Surrogate-model predictions for materials that may not exist (not simulated directly):

Crystal & Symmetry & System & Method & Result \\
\hline
Ru3Si4 & R-3 & (14-50) surface & ML-r2SCAN & surface energy per unit area 1.74 J m⁻² \\
Zr$_2$InSiN$_5$ & P6$_3$/mmc, hexagonal & neutral V$_{\mathrm{Zr}}$, Zr-rich & ML-r2SCAN & ΔE$_f$ 9.46 eV \\
Sr2IrN & P4/mmm & - & ML-r²SCAN+rVV10 & modulus of rigidity (G) 31.8 GPa \\
CaB$_2$F$_8$ & C2/m, monoclinic & (001) slab, from the bulk band edges & ML-HSE06 & IP 11.51 eV \\